# Surrogate-model predictions for known or invented materials

Calculations on a Cu2CoSbO6(2 0 1) slab in P2_1/c (from the bulk band edges) with ML-HSE yield an ionization potential (IP) of 7.60 eV.
With ML-r²SCAN, we obtain for a V2MoO8(0 1 0) slab in Cm (from the bulk band edges) an ionization potential (IP) of 7.79 eV.
With ML-r²SCAN, we obtain for the (011) surface of Cd2MgMoO6 in P21/c (from the bulk band edges) an ionization potential (IP) of 6.49 eV.
Calculations on a Hg2NiSeS2(1 0 0) slab in Cmc2_1 (from the bulk band edges) with ML-r²SCAN+rVV10 yield an ionization potential (IP) of 5.45 eV.
Calculations on a Mg4Ta2O9(10-10) slab in P-3c1 (from the bulk band edges) with ML-HSE yield an ionization potential (IP) of 7.04 eV.
Calculations on a Ba4OSe2S(1 1 0) slab in Imma (from the bulk band edges) with ML-HSE yield an ionization potential (IP) of 4.71 eV.
With ML-HSE, we obtain for a Sr3Bi2O(0 1 0) slab in Pbam (from the bulk band edges) an ionization potential (IP) of 1.96 eV.
With ML-HSE, we obtain for the (001) surface of Sr3Sc2Sb4 in P21/c (from the bulk band edges) an ionization potential (IP) of 3.46 eV.
Calculations on a (1 0 0) slab of CuAlO(AsO4) in P2_1/m (from the bulk band edges) with ML-HSE yield an ionization potential (IP) of 9.00 eV.
Calculations on the (10-11) surface of GaTiV2O6 in R3 (from the bulk band edges) with ML-HSE yield an ionization potential (IP) of 4.73 eV.
Calculations on the (10-10) surface of BaSrAlTaO6 in P63/mmc (from the bulk band edges) with ML-HSE yield an ionization potential (IP) of 5.61 eV.
With ML-HSE, we obtain for a KLiTiO3(3 1 0) slab in Cmcm (from the bulk band edges) an ionization potential (IP) of 6.61 eV.
Calculations on a RbAsO3(1 0 0) slab in Pbcm (from the bulk band edges) with ML-r²SCAN yield an ionization potential (IP) of 6.68 eV.
Calculations on a Rb2SnS3(1 3 -3) slab in C2/c (from the bulk band edges) with ML-HSE yield an ionization potential (IP) of 5.45 eV.
With ML-r²SCAN+U, we obtain for a Co5AlO8(1 0 2) slab in P-42m (from the bulk band edges) an ionization potential (IP) of 5.89 eV.
Calculations on a Na3Ca2PaS6(2 0 -1) slab in C2/m (from the bulk band edges) with ML-r²SCAN+rVV10 yield an ionization potential (IP) of 5.10 eV.
Calculations on a Ca2BiGaTe5(0 0 1) slab in Cmc2_1 (from the bulk band edges) with ML-r²SCAN+rVV10 yield an ionization potential (IP) of 5.21 eV.
With ML-r²SCAN+rVV10, we obtain for a BeZnSi2As4(0 1 0) slab in Pc (from the bulk band edges) an ionization potential (IP) of 5.20 eV.
Calculations on a GaCuTaO6(1 1 0) slab in P4_2nm (from the bulk band edges) with ML-r²SCAN yield an ionization potential (IP) of 7.13 eV.
With ML-HSE, we obtain for the (010) surface of Sr4CrTaO8 in Cmmm (from the bulk band edges) an ionization potential (IP) of 4.05 eV.
Calculations on a Rb3K2ReO6(1 0 0) slab in C2/m (from the bulk band edges) with ML-HSE yield an ionization potential (IP) of 3.63 eV.
With ML-r²SCAN, we obtain for the (110) surface of Al2SbP in I-42d (from the bulk band edges) an ionization potential (IP) of 5.43 eV.
Calculations on an Ag3TiF7(11-20) slab in R3m (from the bulk band edges) with ML-r²SCAN yield an ionization potential (IP) of 6.73 eV.
With ML-r²SCAN+U, we obtain for a NiZrO2(01-18) slab in R-3m (from the bulk band edges) an ionization potential (IP) of 3.61 eV.